Estimated by a model fitted to DFT

Calculations on a complex of an extra N atom between lattice sites and the Pt-on-C substitution at nearest-neighbour separation in 3C-SiC with estimated HSE06 yield a fixed-charge binding energy for Pt_C(0) + N_i(0) → Pt_C–N_i(0) of 1.68 eV. Calculations on As in place of one O atom paired with Y on the Si site in alpha-quartz SiO2 (P3221) with ML-HSE06 yield a binding energy of the pair in charge state +4 of 5.43 eV. Calculations on substitutional Ca on the Hf sublattice paired with Sc at a Hf site in polar orthorhombic HfO2 (Pca21) with surrogate HSE06 yield a fixed-charge binding energy for Ca_Hf(-2) + Sc_Hf(-1) → Ca_Hf–Sc_Hf(-3) of -0.28 eV. With ML-HSE06, we obtain for a Li atom at an interstitial site beside an As atom occupying a N site in wurtzite AlN a binding energy in the neutral charge state of 0.28 eV. Calculations on Ag on Al's site next to Si on La's site in rhombohedral perovskite LaAlO3 with estimated HSE06 yield a binding energy (positive if they attract) (Ag_Al(-2) + Si_La(-1) → Ag_Al–Si_La(-3)) of 0.37 eV. With estimated HSE06, we obtain for zirconium substituting for strontium next to a hydrogen interstitial in tetragonal SrTiO3 a binding energy (Fermi level at mid-gap) of 0.17 eV. With ML-predicted HSE06, we obtain for C substituting for O beside Ba replacing a Zr atom in monoclinic ZrO2 (P21/c) an equilibrium binding energy at the conduction band's bottom of -1.47 eV. Calculations on the Hf_Ga substitutional defect next to a single Mo atom replacing Ga in β-Ga2O3 with ML-predicted HSE06 yield a binding energy for E_F pinned at the host's own trapped hole's level of -1.81 eV.